Estimates for ideal, clean interfaces

According to surrogate r2SCAN+rVV10, CaSnF₆(011̄2) with a Ni₃S₂(011̄2) overlayer (remark: this method failed a lab check: work of separation) has a W_sep of 0.5 J m⁻².
According to surrogate r2SCAN+rVV10, Pd(001) on Sr-ended SrVO3(001) (cubic perovskite structure) (remark: this method has passed no lab check, and failed one on pairs that react) has a W_sep of 1.46 J m⁻².